{"formula": "MgSiAs₂", "sg": "I4̄2d", "case": "As self-interstitial", "xc": "ML-HSE06", "remark": "further charges may be stable", "transition level above valence band (0/-1) [eV]": 1.12}
{"formula": "Be₂SnGeAs₄", "sg": "I4̄", "case": "Li substitutional on Be", "xc": "ML-r2SCAN with HSE06 band edges", "remark": "further charges may be stable", "transition level above valence band (0/-1) [eV]": 0.03}
{"formula": "TlPt₂Se₃", "sg": "P3̄m1", "case": "As substitutional on Se", "xc": "ML-r2SCAN with HSE06 band edges", "remark": "further charges may be stable", "transition level above valence band (0/-1) [eV]": 0.21}
{"formula": "Ba₂PH₇C₉N₂O₇", "sg": "P1̄", "case": "N self-interstitial", "xc": "ML-r2SCAN with HSE06 band edges", "remark": "further charges may be stable", "transition level above valence band (0/-1) [eV]": 2.59}
{"formula": "monoclinic ZnAs₂", "case": "O substitutional on As", "xc": "ML-r2SCAN with HSE06 band edges", "remark": "further charges may be stable", "transition level above valence band (0/-1) [eV]": 0.35}
{"formula": "Mg2Ga2Te5", "sg": "P-3m1", "case": "Te on Ga's site", "xc": "ML-DD-RSH-CAM", "remark": "further charges may be stable", "transition level above valence band (0/-1) [eV]": 0.54}
{"formula": "As₂S₃", "sg": "P2₁/c", "case": "Te substitutional on As", "xc": "ML-r2SCAN+rVV10 with HSE06 band edges", "remark": "further charges may be stable", "transition level above valence band (0/-1) [eV]": 1.69}
{"formula": "Mg₂GeHfP₄", "sg": "I4̄", "case": "Ge-site vacancy", "xc": "ML-r2SCAN with HSE06 band edges", "remark": "further charges may be stable", "transition level above valence band (0/-1) [eV]": 1.91}
{"formula": "SrMgF₄", "sg": "Cmc2₁", "case": "Li substitutional on Mg", "xc": "ML-r2SCAN with HSE06 band edges", "remark": "further charges may be stable", "transition level above valence band (0/-1) [eV]": 2.65}
{"formula": "HgCd₂Te₃", "sg": "Cmc2₁", "case": "Li substitutional on Hg", "xc": "ML-r2SCAN+rVV10 with HSE06 band edges", "remark": "further charges may be stable", "transition level above valence band (0/-1) [eV]": 0.02}
{"formula": "GeS₂", "sg": "I4₁/acd", "case": "As substitutional on Ge", "xc": "ML-DD-RSH-CAM", "remark": "further charges may be stable", "transition level above valence band (0/-1) [eV]": 2.69}
{"formula": "SrCaHf7O16", "sg": "R3", "case": "K on Hf's site", "xc": "ML-DD-RSH-CAM", "remark": "further charges may be stable", "transition level above valence band (0/-1) [eV]": 1.85}
{"formula": "ZnSiAsP", "sg": "I2₁2₁2₁", "case": "P-site vacancy", "xc": "ML-r2SCAN with HSE06 band edges", "remark": "further charges may be stable", "transition level above valence band (0/-1) [eV]": 0.94}
{"formula": "Ca₅Si₂N₆", "sg": "C2/c", "case": "C substitutional on N", "xc": "ML-HSE06", "remark": "further charges may be stable", "transition level above valence band (0/-1) [eV]": 1.36}
{"formula": "CuMg2GaS4", "sg": "I-4", "case": "Cu vacancy", "xc": "ML-HSE06", "remark": "further charges may be stable", "transition level above valence band (0/-1) [eV]": 0.37}
{"formula": "niocalite Ca₇NbSi₄O₁₇F", "case": "Al substitutional on Si", "xc": "ML-r2SCAN with HSE06 band edges", "remark": "further charges may be stable", "transition level above valence band (0/-1) [eV]": 1.21}
{"formula": "CuMg2AlSe4", "sg": "I-42m", "case": "Li on Mg's site", "xc": "ML-DD-RSH-CAM", "remark": "further charges may be stable", "transition level above valence band (0/-1) [eV]": 1.36}
{"formula": "LuPO4", "sg": "I41/a", "case": "P vacancy", "xc": "ML-r2SCAN with HSE06 band edges", "remark": "further charges may be stable", "transition level above valence band (0/-1) [eV]": 2.73}
{"formula": "Co2Al4O9", "sg": "C2/m", "case": "N on O's site", "xc": "ML-HSE06", "remark": "further charges may be stable", "transition level above valence band (0/-1) [eV]": 2.52}
{"formula": "ZnGa₄As₄S", "sg": "R3m", "case": "O substitutional on As", "xc": "ML-HSE06", "remark": "further charges may be stable", "transition level above valence band (0/-1) [eV]": 1.18}
{"formula": "LuTaO₄", "sg": "P2/c", "case": "Cl substitutional on O", "xc": "ML-HSE06", "remark": "further charges may be stable", "transition level above valence band (0/-1) [eV]": 5.00}
{"formula": "BiI₃", "sg": "R3̄", "case": "Sn substitutional on Bi", "xc": "ML-HSE06", "remark": "further charges may be stable", "transition level above valence band (0/-1) [eV]": 1.28}
{"formula": "Sr₃Cd₁₃Ni₄O₂₀", "sg": "Pnc2", "case": "N substitutional on O", "xc": "ML-HSE06", "remark": "further charges may be stable", "transition level above valence band (0/-1) [eV]": 1.12}
{"formula": "P3N5", "sg": "C2/c", "case": "N vacancy", "xc": "ML-r2SCAN with HSE06 band edges", "remark": "further charges may be stable", "transition level above valence band (0/-1) [eV]": 2.44}
{"formula": "Cu2CdSnTe4", "sg": "I-42m", "case": "N on Te's site", "xc": "ML-r2SCAN+rVV10 with HSE06 band edges", "remark": "further charges may be stable", "transition level above valence band (0/-1) [eV]": 0.02}
{"formula": "MgGeAsP", "sg": "Cc", "case": "Fe on Mg's site", "xc": "ML-r2SCAN with HSE06 band edges", "remark": "further charges may be stable", "transition level above valence band (0/-1) [eV]": 1.51}
{"formula": "FeP₄", "sg": "P2₁/c", "case": "O substitutional on P", "xc": "ML-r2SCAN with HSE06 band edges", "remark": "further charges may be stable", "transition level above valence band (0/-1) [eV]": 1.65}
{"formula": "MgCdZn₂P₄", "sg": "P2₁", "case": "antisite Zn on the P sublattice", "xc": "ML-DD-RSH-CAM", "remark": "further charges may be stable", "transition level above valence band (0/-1) [eV]": 0.90}
{"formula": "C₂₀H₁₅I₂NO", "sg": "P1̄", "case": "F substitutional on O", "xc": "ML-r2SCAN+rVV10 with HSE06 band edges", "remark": "further charges may be stable", "transition level above valence band (0/-1) [eV]": 2.99}
{"formula": "Ba₂ScTaO₆", "sg": "Fm3̄m", "case": "Mg substitutional on Sc", "xc": "ML-r2SCAN with HSE06 band edges", "remark": "further charges may be stable", "transition level above valence band (0/-1) [eV]": 0.62}
{"formula": "K2MoF5", "sg": "C2/c", "case": "interstitial K", "xc": "ML-DD-RSH-CAM", "remark": "further charges may be stable", "transition level above valence band (0/-1) [eV]": 6.68}
{"formula": "KCuSc₂Se₄", "sg": "Cmcm", "case": "C substitutional on Se", "xc": "ML-HSE06", "remark": "further charges may be stable", "transition level above valence band (0/-1) [eV]": 0.23}